perovskite Ti3AlN (100) on hexagonal yttrium diboride (11-20), fit 3 by ML-r²SCAN+rVV10 (remark: this method failed a lab check) -> work of separation 3.09 J/m²
Cd3Ga4Ag6Sn3Se22 in Cc by ML-r²SCAN and r²SCAN+rVV10 -> electronic permittivity 8.8
Cu2RhZr in I4/mmm by ML-DFT-r2SCAN -> resistivity at 300 K 12.4 μΩ cm
TlWF6 in R-3 by ML-r²SCAN+U -> mean electron mass 16.1 electron masses
cubic HfPdSn (100)/orthorhombic beryllium silicon nitride (010) heterojunction by ML-r²SCAN+rVV10 with HSE06 band edges -> valence offset (film less substrate) 2.87 eV
sodium tantalate/sodium antimonate heterojunction, strained to PrScO3 (001) by an ML model of a dielectric-dependent hybrid + SOC (remark: this method failed a lab check) -> electron barrier from the first layer into the second -1.63 eV
glassy In0.42W0.36Ga0.22Ox by ML-r²SCAN+rVV10 (remark: a learned potential made the glass) -> Young's modulus 69 GPa
In2SiO5 in Pnnm, oxygen interstitial (O_i), growth conditions giving the lowest defect formation energy by ML-r²SCAN with HSE06 band edges (remark: further charges may be stable) -> formation energy with Fermi level in mid gap 2.81 eV
RuCaF6 in P-1, (01-1) surface plane, from the bulk band edges by ML-DFT-HSE06 -> ionization potential 8.46 eV
Rh2O3 in Ia-3, rhodium interstitial (Rh_i) by ML-r²SCAN with HSE06 band edges (remark: further charges may be stable) -> transition level above valence band (+1/0) 1.53 eV
glassy Zr0.42Nb0.32Y0.26Ox by ML-r²SCAN+rVV10 (remark: a learned potential made the glass) -> density 5.24 g/cm³
CsBrCl in I4/mmm by ML-r²SCAN+rVV10 -> mean electron mass 1.91 electron masses
Ca2Fe3Zn2 in R-3m by ML-DFT-r2SCAN -> shear modulus 29.7 GPa
RbKN2O6 in C2/c, neutral potassium vacancy (V_K), K-rich growth conditions by ML-DFT-r2SCAN -> defect formation energy 5.78 eV
BiMg2AgS4 in I-42m, bismuth vacancy (V_Bi) by ML-r²SCAN+rVV10 with HSE06 band edges (remark: further charges may be stable) -> transition level above valence band (+1/0) 0.69 eV
Ti5Sn3/diamond (110) by ML-DFT-r2SCAN -> interface energy 2.73 J/m²